Machine-learning estimates, not calculations

crystal; functional; ideal work of separation (W_sep) [J/m2]
P42/mnm MgH2(110) on R-3 Ba2BiSbO6(01-12); ML-r2SCAN+rVV10; 0.96